Surrogate-model predictions

silicon, Au on the Si sublattice and one Be atom in an interstitial position side by side
functional: estimated HSE06
remark: shallow levels aren't counted
location of ε(+1/0) above the valence band edge: 0.48 eV